ML-DFT-r2SCAN gives Ba3Dy2O6 (space group I4/mmm) a high-frequency dielectric constant of 3.89.
ML-DFT-r2SCAN predicts that Zn7Ni9Sb5O30 (space group P-1) has a high-frequency dielectric constant of 5.87.
ML-DFT-r2SCAN predicts that Cs2MgO(O2)F4 (space group Cmc21) has an optical dielectric constant calculated with r2SCAN of 2.24.
ML-DFT-r2SCAN predicts that CdZnSi2P4 (space group I-4) has an optical dielectric constant calculated with r2SCAN of 9.5.
ML-DFT-HSE06 predicts that CsAgHfTe3 (space group P21/m) has a high-frequency dielectric constant of 7.61.
ML-DFT-r2SCAN predicts that Sc2Sn2Se7 (space group P21/c) has a high-frequency dielectric constant of 7.67.
ML-PBE0 gives PZn3Hf3F21 (space group P4212) a high-frequency dielectric constant of 2.04.
ML-DFT-r2SCAN predicts that ordered Tm4Hf2.25Zr0.75O12 (space group Cmm2) has a high-frequency dielectric constant of 4.06.
ML-DFT-HSE06 predicts that MnFe(PO4)2 (space group Pmn21) has a high-frequency dielectric constant of 3.49.
ML-DFT-r2SCAN gives ScGaS3 (space group Cc) an optical dielectric constant calculated with r2SCAN of 5.30.
ML-DFT-HSE06 predicts that NaB5C (space group P4mm) has a high-frequency dielectric constant of 5.91.
ML-DFT-r2SCAN predicts that BrKNa2Li12Si4O16 (space group I4/m) has an optical dielectric constant calculated with r2SCAN of 2.56.